# Predictions of a model fitted to DFT for real and hypothetical materials

ML-DFT-r2SCAN gives Mg6N (space group R-3) an electron-phonon resistivity at 300 K of 10.5 μΩ-cm.

ML-PBEsol with spin–orbit coupling predicts that Hf<sub>4</sub>SbN<sub>3</sub> (space group Pm-3m) has an electron-phonon resistivity at 300 K of 35.5 μΩ-cm.

ML-DFT-r2SCAN gives Y<sub>2</sub>IrIn<sub>8</sub> (space group P4/mmm) an electron-phonon resistivity at 300 K of 18.3 μΩ-cm.

ML-DFT-PBEsol gives Sc<sub>3</sub>Ti<sub>4</sub>Ge<sub>2</sub>O<sub>10</sub> (space group P-3m1) an electron-phonon resistivity at 300 K of 43.6 μΩ-cm.

ML-DFT-r2SCAN predicts that Au<sub>2</sub>GeV<sub>2</sub>Se<sub>4</sub> (space group P3m1) has an electron-phonon resistivity at 300 K of 104 μΩ-cm.

ML-DFT-r2SCAN gives SrTaO<sub>3</sub> (space group Pnma) an electron-phonon resistivity at 300 K of 16.1 μΩ-cm.

ML-DFT-PBEsol predicts that CoGaRhS<sub>4</sub> (space group P4<sub>1</sub>22) has an electron-phonon resistivity at 300 K of 101 μΩ-cm.

ML-DFT-r2SCAN gives RuSn4 (space group I4/mmm) an electron-phonon resistivity at 300 K of 26.6 μΩ-cm.

ML-DFT-PBEsol predicts that Mg<sub>2</sub>Co<sub>3</sub>MnS<sub>8</sub> (space group R-3m) has an electron-phonon resistivity at 300 K of 101 μΩ-cm.

ML-DFT-r2SCAN gives YNi<sub>2</sub>Si<sub>2</sub> (space group I4/mmm) an electron-phonon resistivity at 300 K of 15.2 μΩ-cm.

ML-DFT-r2SCAN gives Ho<sub>25</sub>Ir<sub>6</sub>Pt<sub>9</sub> (space group Im-3m) an electron-phonon resistivity at 300 K of 161 μΩ-cm.

ML-DFT-r2SCAN gives Li7HoSi8Ni40 (space group P4/mmm) an electron-phonon resistivity at 300 K of 27.6 μΩ-cm.

ML-DFT-PBEsol gives Fe<sub>3</sub>Si<sub>2</sub>W<sub>2</sub> (space group R-3m) an electron-phonon resistivity at 300 K of 58 μΩ-cm.

ML-DFT-PBEsol predicts that Y<sub>7</sub>Al<sub>33</sub>GaPt<sub>6</sub> (space group R-3m) has an electron-phonon resistivity at 300 K of 29.6 μΩ-cm.

ML-DFT-PBEsol predicts that Zr<sub>5</sub>Ge<sub>4</sub> (space group Pnma) has an electron-phonon resistivity at 300 K of 95 μΩ-cm.

ML-DFT-PBEsol predicts that full-Heusler Cu<sub>2</sub>MnSn has an electron-phonon resistivity at 300 K of 13.1 μΩ-cm.

ML-DFT-r2SCAN predicts that Si<sub>4</sub>Pt<sub>3</sub> (space group R-3m) has an electron-phonon resistivity at 300 K of 18.6 μΩ-cm.

ML-DFT-r2SCAN gives WHf<sub>2</sub>Sb (space group P4<sub>2</sub>/mmc) an electron-phonon resistivity at 300 K of 84 μΩ-cm.

ML-DFT-r2SCAN predicts that Ca<sub>3</sub>ErAl<sub>5</sub>Tl<sub>2</sub> (space group P2<sub>1</sub>/c) has an electron-phonon resistivity at 300 K of 59 μΩ-cm.

ML-DFT-r2SCAN gives BaYS<sub>2</sub> (space group R-3m) an electron-phonon resistivity at 300 K of 24.7 μΩ-cm.

ML-DFT-r2SCAN predicts that Li<sub>2</sub>Ir<sub>5</sub>Ge (space group Pbam) has an electron-phonon resistivity at 300 K of 49 μΩ-cm.

ML-PBEsol with spin–orbit coupling predicts that Ca<sub>4</sub>Sb<sub>3</sub>Se (space group Cmmm) has an electron-phonon resistivity at 300 K of 39.7 μΩ-cm.

ML-DFT-r2SCAN predicts that Sc<sub>4</sub>Nb<sub>2</sub>In<sub>4</sub>SiN<sub>12</sub> (space group P312) has an electron-phonon resistivity at 300 K of 62 μΩ-cm.

ML-DFT-r2SCAN gives Cd<sub>2</sub>InN (space group Cmmm) an electron-phonon resistivity at 300 K of 20.4 μΩ-cm.

ML-DFT-r2SCAN gives Ca<sub>4</sub>LaTe<sub>5</sub> (space group I4/mmm) an electron-phonon resistivity at 300 K of 43.0 μΩ-cm.

ML-DFT-PBEsol gives Ti<sub>3</sub>GaAs (space group Cmcm) an electron-phonon resistivity at 300 K of 39.0 μΩ-cm.

ML-DFT-r2SCAN predicts that Ti<sub>2</sub>NbSi<sub>2</sub> (space group P4/mbm) has an electron-phonon resistivity at 300 K of 17.5 μΩ-cm.

ML-DFT-PBEsol predicts that HfAl<sub>4</sub>C<sub>4</sub> (space group R3m) has an electron-phonon resistivity at 300 K of 75 μΩ-cm.

ML-DFT-r2SCAN gives Cs<sub>7</sub>LiY (space group P-6m2) an electron-phonon resistivity at 300 K of 37.6 μΩ-cm.

ML-DFT-r2SCAN gives LuNiAu4 (space group Cmcm) an electron-phonon resistivity at 300 K of 16.1 μΩ-cm.

ML-DFT-r2SCAN gives LuCuAl (space group Imma) an electron-phonon resistivity at 300 K of 20.1 μΩ-cm.

ML-DFT-r2SCAN gives SrRh<sub>6</sub>F (space group P-6m2) an electron-phonon resistivity at 300 K of 33.4 μΩ-cm.